Approximate values from a learned model for known or invented materials (not first-principles results)

* orthorhombic Ca<sub>2</sub>GaNi<sub>2</sub> (Cmmm): ML-r2SCAN, quasi-harmonic to first order r²SCAN orientation-averaged coefficient of linear thermal expansion at 300 K 15.9 ×10⁻⁶ K⁻¹
* interface of InAlAs (In fraction 0.1875) with SiGe (Ge fraction 0.28125), (001) orientation, at the in-plane lattice constant of Si: ML-HSE06+SOC (remark: this method failed a lab check) valence-band edge of In<sub>0.1875</sub>Al<sub>0.8125</sub>As above that of Si<sub>0.71875</sub>Ge<sub>0.28125</sub> -0.18 eV
* orthorhombic HfO<sub>3</sub>Rb<sub>2</sub> (Cmcm): ML-r2SCAN+rVV10 incompressibility 58 GPa
* Ag(111)/InN(10-10) Schottky contact: ML-r2SCAN+rVV10 with HSE06 band edges (remark: this method failed a lab check) n-type Schottky barrier -0.51 eV
* monoclinic C<sub>4</sub>H<sub>20</sub>TiN<sub>4</sub>Te<sub>2</sub> (C2/c), neutral Va<sub>C</sub> center, carbon-rich environment: ML-r2SCAN+rVV10 energy of formation 0.21 eV
* amorphous Al45Ge33Zr22 oxide: ML-r2SCAN+rVV10 (remark: a learned potential made the glass) formation energy relative to the pure elements -2.78 eV/atom
* InSeS glass (atomic ratio In:Se:S = 8:83:9): ML-r2SCAN with HSE06's shift (remark: a learned potential made the glass; this method failed a lab check) predicted Tauc optical gap 1.36 eV
* VAs2 (Pnnm), (110) surface: ML-DFT-r2SCAN E<sub>surf</sub> 1.19 J/m²
* Ta<sub>20.4</sub>Zr<sub>9.6</sub>O<sub>70.1</sub> glass: ML-DFT-r2SCAN (remark: a learned potential made the glass) low-frequency dielectric constant 20.1
* Sr2MnPt4Sn3 (P-4m2), (210) surface: ML-DFT-r2SCAN E<sub>surf</sub> 0.96 J/m²
* CdIn6As4Se4 (F-43m): ML-r2SCAN+rVV10 E<sub>f</sub> -0.52 eV/atom
* rhombohedral I<sub>4</sub>Li<sub>2</sub>Sn (R-3m), temp. 300 K: ML-DFT-r2SCAN isotopically pure κ<sub>ph</sub> 0.80 W/(m·K)